Crystal, Symmetry, System, Functional, Result
monoclinic Mg4In14HgTe26, P21/c, -, ML-r2SCAN+rVV10, cohesive energy 3.0 eV/atom
Y2SSe2, R-3m, -, ML-r2SCAN+rVV10, density 4.6 g/cm³
triclinic Pb2YInS5, P1, -, ML-r2SCAN + SOC, conduction spin splitting coefficient α 0.528 eV Å
monoclinic Rb2Hf4O9, Pm, -, ML-r2SCAN + SOC, conduction spin splitting coefficient α 0.085 eV Å
orthorhombic Cs3CuTeS9, Cmce, -, ML-HSE, predicted least direct gap with spin-orbit coupling 2.4 eV
monoclinic SbS2, P21, -, ML-r2SCAN+rVV10 and r2SCAN, largest longitudinal d 5 pC/N
triclinic In3Al10O17, P-1, -, ML-r²SCAN, volume 12 Å³ per atom
tetragonal La2IrAgC, P4/mmm, -, ML-r²SCAN, volume 23 Å³ per atom
monoclinic BiS2 (31-1), C2/m, from the bulk band edges, ML-HSE, electron affinity 3.9 eV
Zn(BF4)2, C2/m, -, ML-r2SCAN+U+rVV10, elastic constant (C11) 42 GPa
triclinic Zr3SnO8, P1, -, ML-r²SCAN, elastic constant (C11) 335 GPa
CaIr3Ge2, P6/mmm, -, ML-r²SCAN, interband ε2 (3 eV) 8
Ba2SrW3Se3O18, Imm2, -, ML-r²SCAN, r2SCAN gap without the coupling 3.5 eV
orthorhombic NaPdF3, Pnma, -, ML-r²SCAN, Debye temperature 295 K
orthorhombic RhCuGa6, Cmmm, -, ML-r²SCAN, reflectance (550 nm) 60 %
trigonal GaNpCl6, P-31m, -, ML-r2SCAN+U+rVV10, lead of parallel spins over the best other order -1 meV per magnetic atom
LaCrZnP2, I-4m2, -, ML-r²SCAN, highest plasma frequency 2.3 eV
KLiZrBr6, P-31c, -, ML-r2SCAN+U, electron mass (in the ab plane) 8 m_e
HfCuGa, P-6m2, -, ML-r²SCAN, formation energy with spin-orbit coupling -0.4 eV/atom
LaScMn2, Fm-3m, -, ML-r²SCAN, states at the Fermi level 1.1 per eV per atom
monoclinic Sr3Y2UN6, C2/m, -, ML-r²SCAN, distance to the next conduction band 0.3 eV
Lu2SbVO6, R3, -, ML-r2SCAN+U, largest spin moment within a sphere 1.6 μB
tetragonal La2MgPt2, P4/mbm, -, ML-r²SCAN, vibrational free energy (100 K) 9 meV/atom
junction between AlxGa1−xAs (x = 0.625) and In0.5Al0.5As0.0625P0.9375 on a (001) GaAs substrate, -, -, ML-HSE06 + SOC, predicted second layer's gap 2.2 eV